ML-r²SCAN predicts that Ga4 Pd5 Sr2 (space group Fmmm) has a spectral reflectance R(λ) at 633 nm of 63.0 %.

ML-r²SCAN gives Ca8 Pd1 Pt2 Rh1 (space group Cmmm) a spectral reflectance R(λ) at 633 nm of 62.9 %.

ML-r²SCAN predicts that Ag3 Ni4 Ta2 (space group P-3m1) has a spectral reflectance R(λ) at 633 nm of 54.9 %.

ML-r²SCAN+rVV10 predicts that SrN (space group C2/m) has a spectral reflectance R(λ) at 633 nm of 33.0 %.

ML-r²SCAN gives F2Au4ZnGa3 (space group P-4m2) a spectral reflectance R(λ) at 633 nm of 67.0 %.

ML-r²SCAN predicts that Ge4 La3 Ni2 (space group C2/m) has a spectral reflectance R(λ) at 633 nm of 43.8 %.

ML-r²SCAN gives Ge4 Hf5 Zn1 (space group P4/mmm) a spectral reflectance R(λ) at 633 nm of 50.6 %.

ML-r²SCAN predicts that Ba2Sr6IrPd (space group Fm-3m) has a spectral reflectance R(λ) at 633 nm of 48.8 %.

ML-r²SCAN gives Sc3Ni2PdLi3 (space group P-62m) a spectral reflectance R(λ) at 633 nm of 56.9 %.

ML-r²SCAN predicts that LaRh4Zn2Al (space group R-3m) has a spectral reflectance R(λ) at 633 nm of 57.0 %.

ML-r²SCAN gives Mn8 Nb3 Zr1 (space group R3m) a spectral reflectance R(λ) at 633 nm of 58.0 %.

ML-r²SCAN gives Hf3 Ir2 Sc1 (space group Pmc2₁) a spectral reflectance R(λ) at 633 nm of 48.1 %.